Estimates for ideal, clean interfaces

- I4/mmm MoSi2(101) on P-3m1 Ti2O(0001): estimated r²SCAN+rVV10 work of interfacial separation 4.52 J m-2
- YGe₃ (010) [Cmcm] with an Os (0001) [P6₃/mmc] overlayer: estimated r²SCAN+rVV10 work of interfacial separation 4.11 J m-2
- InP (110) [F4̄3m] with a W (100) [Pm3̄n] overlayer: estimated r²SCAN+rVV10 (remark: this method failed a lab check: work of separation) work of interfacial separation 2.87 J m-2
- P63/mmc NiAs(10-10) on Pa-3 ZnSe2(110): estimated r²SCAN+rVV10 (remark: this method failed a lab check: work of separation) work of interfacial separation 1.02 J m-2
- Sr₂Ge (100) [Pnma] with a Ti (0001) [P6₃/mmc] overlayer: estimated r²SCAN+rVV10 (remark: this method failed a lab check: work of separation) work of interfacial separation 1.54 J m-2
- K₂PtCl₄ (001) [P4/mmm] with a BaS₃ (100) [P4̄2₁m] overlayer: estimated r²SCAN+rVV10 work of interfacial separation 0.38 J m-2
- I4/m Zr5Te4(110) on C2/m As2Te3(001): estimated r²SCAN+rVV10 (remark: this method failed a lab check: work of separation) work of interfacial separation 0.72 J m-2
- ScAlO₃ (110) [Pnma] with a LiPb (112̄0) [R3̄m] overlayer: estimated r²SCAN+rVV10 (remark: this method failed a lab check: work of separation) work of interfacial separation 1.09 J m-2